formula	symmetry	system	method	result
Ba4SrPt	Cmcm	(010) surface	ML-BEEF-vdW, on RPBE's structures	adsorption energy of OH by BEEF-vdW -2.16 eV
NbPt	Pm-3m	(110) surface	ML-RPBE	adsorption energy of S by RPBE -2.52 eV
Al<sub>3</sub>Mn<sub>4</sub>Si (0 0 1) surface	P-1, no. 2	-	ML-RPBE	adsorption energy of N by RPBE -0.80 eV
CaScCoAs2	Amm2	(001) surface	an ML model of the study of adsorption in HSE06+D4 (starting from r2SCAN's structures)	adsorption energy of H by HSE06+D4 -0.09 eV